{"compound": "Sr2MgH2O2", "space_group": "I4/mmm", "method": "ML-HSE06", "estimated minimum vertical gap between the valence and conduction bands [eV]": 4.83}
{"compound": "C15H15YO2", "space_group": "P-1", "method": "ML-HSE06", "estimated minimum vertical gap between the valence and conduction bands [eV]": 4.11}
{"compound": "C11H14AsCl4NOS", "space_group": "P-1", "method": "ML-HSE06", "estimated minimum vertical gap between the valence and conduction bands [eV]": 3.66}
{"compound": "ordered In0.25Ga0.25Al0.5N", "space_group": "I-42m", "method": "ML-r²SCAN+rVV10", "estimated minimum vertical gap between the valence and conduction bands [eV]": 2.52}
{"compound": "K6(O2)Br4", "space_group": "R-3c", "method": "ML-r²SCAN+rVV10", "estimated minimum vertical gap between the valence and conduction bands [eV]": 1.76}
{"compound": "ordered CeI0.5Cl2.5", "space_group": "Pm", "method": "ML-r²SCAN+U+rVV10", "estimated minimum vertical gap between the valence and conduction bands [eV]": 1.91}
{"compound": "Ca3Ga2As4", "space_group": "C2/c", "method": "ML-r²SCAN", "estimated minimum vertical gap between the valence and conduction bands [eV]": 1.11}
{"compound": "Fr4RhO4", "space_group": "C2/m", "method": "ML-HSE06", "estimated minimum vertical gap between the valence and conduction bands [eV]": 2.30}
{"compound": "NaMoO2(AsO4)", "space_group": "P2_1", "method": "ML-HSE06", "estimated minimum vertical gap between the valence and conduction bands [eV]": 4.20}
{"compound": "Zn2SiS4", "space_group": "P21", "method": "ML-HSE06", "estimated minimum vertical gap between the valence and conduction bands [eV]": 4.08}
{"compound": "ordered K1.5Li0.5MgSiO4", "space_group": "P-1", "method": "ML-HSE06", "estimated minimum vertical gap between the valence and conduction bands [eV]": 5.96}
{"compound": "ordered Hg0.5Mg0.5Se0.5S0.5", "space_group": "Cc", "method": "ML-r²SCAN+rVV10", "estimated minimum vertical gap between the valence and conduction bands [eV]": 1.28}
{"compound": "Ca3Hf2TiO9", "space_group": "P-3m1", "method": "ML-r²SCAN", "estimated minimum vertical gap between the valence and conduction bands [eV]": 3.41}
{"compound": "Ru2Mn(NH3)10Cl10", "space_group": "C2/m", "method": "ML-HSE06", "estimated minimum vertical gap between the valence and conduction bands [eV]": 2.31}
{"compound": "K2WSiN4", "space_group": "F-43m", "method": "ML-r²SCAN", "estimated minimum vertical gap between the valence and conduction bands [eV]": 2.65}
{"compound": "Rb3Li2GaMo4O16", "space_group": "I-42d", "method": "ML-HSE06", "estimated minimum vertical gap between the valence and conduction bands [eV]": 5.77}